# Values estimated by a neural network for possibly hypothetical materials (not first-principles results)

orthorhombic AlZnSi₈Au₈ (space group #67) by ML-DFT-r2SCAN → permittivity at 633 nm (ε2) 17.9
tetragonal YOsIr₆ (space group #123) by ML-DFT-r2SCAN → permittivity at 633 nm (ε2) 37.5
ZnInGaSn (space group F-43m) by ML-DFT-r2SCAN → permittivity at 633 nm (ε2) 16.2
hexagonal Hf₃Co₄Si₂ (space group #189) by ML-DFT-r2SCAN → permittivity at 633 nm (ε2) 23.5
rhombohedral ordered Mg₀.₅Zn₀.₅FeSiPt (space group #160) by ML-DFT-r2SCAN → permittivity at 633 nm (ε2) 18.4
tetragonal CaCr₄O₆ (space group #123) by ML-DFT-r2SCAN → permittivity at 633 nm (ε2) 3.9
BaRh2Ir (space group R-3m) by ML-DFT-r2SCAN → permittivity at 633 nm (ε2) 21.2
tetragonal Y₂Ni₃CoGa₄ (space group #115) by ML-DFT-r2SCAN → permittivity at 633 nm (ε2) 15.3
orthorhombic LaZnInGa₁₇Au (space group #44) by ML-DFT-r2SCAN → permittivity at 633 nm (ε2) 31.9
orthorhombic Ru₃ZnIn₄ (space group #71) by ML-DFT-r2SCAN → permittivity at 633 nm (ε2) 15.0
rhombohedral La₆Mg₁₅Ni₆Bi₁₁ (space group #155) by ML-DFT-r2SCAN → permittivity at 633 nm (ε2) 19.0
tetragonal Hf₂CoGa₈ (space group #123) by ML-DFT-r2SCAN → permittivity at 633 nm (ε2) 22.9
La2Ti10Nb2S (space group Pmmm) by ML-DFT-r2SCAN → permittivity at 633 nm (ε2) 24.6
orthorhombic ZrGe₂Ru₂ (space group #63) by ML-DFT-r2SCAN → permittivity at 633 nm (ε2) 20.4
V2CoPt8 (space group C2/m) by ML-DFT-r2SCAN → permittivity at 633 nm (ε2) 38.1
orthorhombic Fe₄CoIr₈Rh₃ (space group #26) by ML-DFT-r2SCAN → permittivity at 633 nm (ε2) 41.2
Y8ZnIn3 (space group P63mc) by ML-DFT-r2SCAN → permittivity at 633 nm (ε2) 17.0
Pd8Pt2Ga (space group C2/m) by ML-DFT-r2SCAN → permittivity at 633 nm (ε2) 20.1
Sr2Be12NiPt3Rh4 (space group Pm) by ML-DFT-r2SCAN → permittivity at 633 nm (ε2) 16.8
orthorhombic CoPtCu (space group #59) by ML-DFT-r2SCAN → permittivity at 633 nm (ε2) 24.3
IrPtGa2 (space group P4/mmm) by ML-DFT-r2SCAN → permittivity at 633 nm (ε2) 13.2
orthorhombic ordered Nb₀.₅Ta₀.₅Cr₂ (space group #74) by ML-DFT-r2SCAN → permittivity at 633 nm (ε2) 43.1
MgSn2MoPd2 (space group I4mm) by ML-DFT-r2SCAN → permittivity at 633 nm (ε2) 20.9
trigonal LaRhSe (space group #156) by ML-DFT-r2SCAN → permittivity at 633 nm (ε2) 19.0